hexagonal TbYO3 in P6_3cm / ML-DFT (r2SCAN) / electronic dielectric constant 3.80
monoclinic C11H10Cl2N4 in C2/c / ML-r2SCAN+rVV10 / formation energy -0.03 eV atom⁻¹
Ti6CZn5 in Cmmm / ML-DFT (r2SCAN) / Drude plasma frequency 2.19 eV
orthorhombic FeGeF7 in C222_1, (031) facet, from the bulk band edges / ML-hybrid DFT (HSE06) / ionization potential 12.06 eV
Ca3SeS2 in Immm, at 300 K / ML-r2SCAN+rVV10 / κ_lat without phonon-isotope scattering 12.2 W/mK
Hf(10-11)/Mn2Au(103) interface, coincidence cell 2 / ML-r2SCAN+rVV10 (remark: this method failed a lab check) / work of separation per unit area 3.61 J/m2
rhombohedral KYS2 in R-3m / ML-r2SCAN+rVV10 and HSE06 / static ε_r 10.6
tetragonal La2Au4Al3Sn in P-4m2 / ML-DFT (r2SCAN) / formation energy -0.78 eV atom⁻¹
ZrCr2/AlSb(110) stack / ML-r2SCAN with HSE06 band edges (remark: this method failed a lab check) / Schottky barrier height for electrons 0.77 eV
monoclinic KRu5O8 in P2_1 / ML-r2SCAN+U / formation energy -1.15 eV atom⁻¹
monoclinic La2ZnMnO6 in P2_1/c, (10-1) facet, from the bulk band edges / ML-r2SCAN+U / ionization potential 6.03 eV
cubic Cs2NaCaH5 in Pm-3m / ML-DFT (r2SCAN) / predicted band-gap energy 3.24 eV
orthorhombic Na2AuSb in Cmcm, Ba substituting for Na / ML-hybrid DFT (HSE06) (remark: further charges may be stable) / donor level (+1/0) above E_v 0.68 eV
Ag(111) on a MgGeN2(100) substrate / ML-r2SCAN+rVV10 with HSE06 band edges (remark: this method failed a lab check) / Schottky barrier height for electrons 2.22 eV
Al3Sc(111) coating on antifluorite-type Li2O(111) / ML-r2SCAN+rVV10 with HSE06 band edges / Schottky barrier height for electrons 4.61 eV
largely disordered AlTl/amorphous ZrO2 stack / ML-DFT (r2SCAN) (remark: a learned potential made the glass) / unrelaxed work of adhesion 1.46 J/m2
ZrNi3/β-Ga2O3(100) stack / ML-r2SCAN with HSE06 band edges (remark: this method failed a lab check) / Schottky barrier height for electrons 0.23 eV
InAs0.5P0.5/Al0.8125Ga0.1875As0.375Sb0.625 heterojunction, strained to InP (110) / ML-HSE06 + spin-orbit coupling (remark: this method failed a lab check) / barrier height for holes going from InAs0.5P0.5 to Al0.8125Ga0.1875As0.375Sb0.625 -0.32 eV
AlAs0.3125Sb0.6875/AlAs0.1875Sb0.8125 on InAs(110) / ML-HSE06 + spin-orbit coupling (remark: this method failed a lab check) / barrier height for electrons going from AlAs0.3125Sb0.6875 to AlAs0.1875Sb0.8125 0.05 eV
Ba2Ir2O7 in Imma / ML-DFT (r2SCAN) / Drude plasma frequency 1.57 eV
hexagonal Mo3CrC3 in P6_3/mmc, (10-10) facet / ML-DFT (r2SCAN) / E_vac − E_F 4.54 eV
glassy SiN0.266 (2.738 g/cc) / ML-DFT (r2SCAN) (remark: a learned potential made the glass) / ε_s 17.3
monolayer ZrNCl on Hf(0001) / ML-r2SCAN+rVV10 / rigid work of separation 1.07 J/m2
glassy aluminum titanium phosphorus oxide (Ti/(Al+Ti+P) = 0.16, P/(Al+Ti+P) = 0.1) / ML-r2SCAN+rVV10 (remark: a learned potential made the glass) / formation energy -3.15 eV atom⁻¹